Machine-learning estimates, not calculations

Compound; Functional; Work of separation [J/m²]
MgSe2 (110) with a tetragonal HfO2 (100) overlayer; ML-predicted r²SCAN+rVV10; 1.1